Output of a DFT surrogate for known or invented materials:

a cubic ZnS (110)/cubic TiN (100) junction was studied in ML-r²SCAN+rVV10 (remark: this method failed a lab check), where its work of separation equals 0.67 J/m².

Within ML-r²SCAN+rVV10, a tetragonal Pt2Si (112)/monoclinic TiS3 (10-1) junction (remark: this method failed a lab check) is found to have a work of separation of 0.93 J/m².

Within ML-r²SCAN+rVV10, a cubic PbS (110)/rhombohedral KHoS2 (10-14) junction (remark: this method failed a lab check) is found to have a work of separation of 0.60 J/m².

Within ML-r²SCAN+rVV10, P-3m1 CaMg2N2(10-11) on P3121 Te(10-10) (remark: this method failed a lab check) is found to have a work of separation of 0.63 J/m².

a tetragonal Nb5Se4 (110)/tetragonal Nb3Si2 (100) junction was studied in ML-r²SCAN+rVV10 (remark: this method failed a lab check), where its work of separation equals 2.14 J/m².

a trigonal Ge2As2Te5 (0001)/SiO2 (110) [I-42d] junction was studied in ML-r²SCAN+rVV10 (remark: this method failed a lab check), where its work of separation equals 0.59 J/m².

Fm-3m MgO(100) on F-43m BeS(100), fit 2 was studied in ML-r²SCAN+rVV10 (remark: this method failed a lab check), where its work of separation equals 1.24 J/m².

a tetragonal Sr2ZnN2 (001)/cubic Si (110) junction, coincidence cell 2 was studied in ML-r²SCAN+rVV10 (remark: this method failed a lab check), where its work of separation equals 0.92 J/m².

Within ML-r²SCAN+rVV10, a cubic TaC (100)/tetragonal PrOCl (001) junction (remark: this method failed a lab check) is found to have a work of separation of 0.46 J/m².

a cubic ZnS (110)/trigonal BeF2 (10-11) junction was studied in ML-r²SCAN+rVV10 (remark: this method failed a lab check), where its work of separation equals 0.48 J/m².

Fm-3m HfB12(100) on I4/mmm TiAl3(112), fit 2 was studied in ML-r²SCAN+rVV10 (remark: this method failed a lab check), where its work of separation equals 3.67 J/m².

Within ML-r²SCAN+rVV10, an orthorhombic La3TaO7 (001)/orthorhombic Sb2S3 (100) junction (remark: this method failed a lab check) is found to have a work of separation of 0.66 J/m².

a rhombohedral RbErO2 (10-14)/rhombohedral RbErS2 (0001) junction was studied in ML-r²SCAN+rVV10 (remark: this method failed a lab check), where its work of separation equals 0.37 J/m².

a trigonal Ti3O (10-10)/delafossite PtCoO2 (01-12) junction was studied in ML-r²SCAN+rVV10 (remark: this method failed a lab check), where its work of separation equals 4.26 J/m².

Pmn21 Ag3PS4(010) on P63/mmc MoTe2(0001) was studied in ML-r²SCAN+rVV10 (remark: this method failed a lab check), where its work of separation equals 0.32 J/m².

a hexagonal Dy (0001)/orthorhombic Sr2Si (100) junction was studied in ML-r²SCAN+rVV10 (remark: this method failed a lab check), where its work of separation equals 1.19 J/m².